These calculated values have been blurred a little, so none is exact.

In this work, the diffusional activation energy for diffusion of Pt-site In via Pt vacancies in Pt at the approximate r2SCAN level is 1.5 eV.
The diffusional activation energy for Zr migration by the vacancy mechanism in Ag (Fm-3m, fcc, on Ag's site, paired with a vacancy of Ag), according to approximate r2SCAN, is 1.68 eV.
At the approximate r2SCAN level, the diffusional activation energy for diffusion of Ir-site vanadium via Ir vacancies in Ir is 4.11 eV.
The approximate r2SCAN number for the diffusional activation energy of Co migration by the vacancy mechanism in Rh (Fm-3m, fcc, on Rh's site, paired with a vacancy of Rh) is 3.56 eV.
The short answer is that the approximate r2SCAN diffusional activation energy for Ru migration by the vacancy mechanism in Nb (Im-3m, bcc, on Nb's site, paired with a vacancy of Nb) is 4.09 eV.
